About these data: all values are estimated by a machine-learned model of the named method and are neither calculated nor measured. Some random noise has been added.

Modelling a Sb-for-Ge substitution neighboring a Nb interstitial in zinc-blende Si0.5Ge0.5 (ordered arrangement of the alloy atoms) with ML-HSE, one finds that the E_bind for neutral defects (energy cost of separating the pair) is 0.8 eV.
For Ti on Si's site next to interstitial Mn in diamond cubic Si (Fd-3m), ML-HSE gives the binding energy (positive if they attract) (between neutral defects) as 1.4 eV.
If ML-HSE is used for the vacancy-dopant cluster Sn3SV in Ge (remark: all defects neutral), the resulting total vacancy-dopant binding energy is 3.84 eV.
The ML-HSE incremental binding energy (separate cluster and interstitial minus the combined complex, all neutral) for diamond cubic Si containing one platinum atom in an interstitial position attached to a cluster of four Te substituted next to a vacancy is about 0.48 eV.
The ML-HSE value of the binding energy (positive if they attract) (between neutral defects) for Ga on Si's site next to interstitial Au in diamond cubic Si (Fd-3m) is 1.28 eV.
For one zinc atom in an interstitial position bound to a monovacancy with three In substituted in its first shell in diamond-cubic Ge (Fd-3m) (remark: all defects neutral), ML-HSE gives the stepwise interstitial binding energy as 2.1 eV.
The ML-HSE value of the interstitial binding energy (relative to the existing neutral cluster and a distant neutral interstitial, positive if bound) for the dopant-decorated vacancy B4V in diamond cubic Si (Fd-3m) after capturing interstitial fluorine is about 3.2 eV.
Going by ML-HSE, the binding energy (positive if they attract) (between neutral defects) for interstitial H next to interstitial Mo in diamond cubic Si (Fd-3m) should be 1.5 eV.
Within ML-HSE, the stepwise interstitial binding energy for a single aluminum interstitial bound to a monovacancy with two Se substituted in its first shell in Ge (remark: all defects neutral) comes to 3.9 eV.
Property: E_bind (positive = bound) for neutral pair from neutral constituents; system: a complex of substitutional aluminum and substitutional aluminum in diamond cubic silicon; ML-HSE value: 0.3 eV.
Applied to a substitutional carbon impurity at the germanium site adjacent to an interstitial iron atom (C_Ge–Fe_i) in zinc-blende GeSi (F-43m, ordered alloy structure), ML-HSE gives the binding energy Eb (> 0 is attractive) for neutral defects as about 0.5 eV.
The predicted binding energy Eb for neutral defects (> 0 is attractive) for the complex formed by the Al interstitial and the Nb interstitial in α-Ge, using ML-HSE, is 1.4 eV.
The ML-HSE binding energy of the complex (> 0 is attractive) for neutral defects for a pair made of O at a substitutional site and Sb at a substitutional site in Ge is 0.8 eV.
The pairing energy for neutral pair from neutral constituents (> 0 is attractive) that ML-HSE assigns to the Si-Br pair (Si_Ge–Br_Ge) in diamond-cubic germanium (#227) is 0.42 eV.
